Calculated results with some random noise added

Calculations on Ni migration by the interstitial mechanism in HfO2 (space group P21/c) (monoclinic, charge +2) with approximate DFT-r2SCAN (remark: At the highest saddle the closed shell isn't the lowest electronic state; If the spin changes on the way, to 2 unpaired electrons, the barrier in r2SCAN could be as low as 3.27 eV; If the spin changes on the way, to 2 unpaired electrons, the barrier in HSE06 could be as low as 3.10 eV) yield a migration barrier within the (1 0 0) plane of 3.74 eV.